At the ML-r2SCAN level, SrMg2S3 (space group #71) (T = 300 K) shows a phonon thermal conductivity of the isotopically pure crystal of 3.5 W/(m·K).

According to ML-r²SCAN+rVV10, Pd3SiS8 (space group #166) (T = 300 K) has a phonon thermal conductivity of the isotopically pure crystal of 28.2 W/(m·K).

At the ML-r2SCAN level, CuBe2BS4 (space group Pmn21) (temperature: 300) shows a Tr(κL)/3 of the isotopically pure material at room temperature (BTE, r2SCAN functional) of 17.8 W/(m·K).

At the ML-r²SCAN+rVV10 level, TlAg3HfS4 (space group #215) (T = 300 K) shows a phonon thermal conductivity of the isotopically pure crystal of 0.43 W/(m·K).

At the ML-r2SCAN level, Cs7USbSe6O27 (space group #1) (temperature: 300) shows a Tr(κL)/3 of the isotopically pure material at room temperature (BTE, r2SCAN functional) of 0.41 W/(m·K).

At the ML-r²SCAN+rVV10 level, In2SiTe (space group #122) (temperature: 300) shows a Tr(κL)/3 of the isotopically pure material at room temperature (BTE, r2SCAN functional) of 6.4 W/(m·K).

According to ML-r²SCAN+rVV10, MgBe2ZnTe7Ir2Se3 (space group #20) has a Tr(κL)/3 of the isotopically pure material at room temperature (BTE, r2SCAN functional) of 4.1 W/(m·K).

According to ML-r2SCAN, Ga5CuHg2Se6S4 (space group #9) (temperature: 300) has a Tr(κL)/3 of the isotopically pure material at room temperature (BTE, r2SCAN functional) of 0.95 W/(m·K).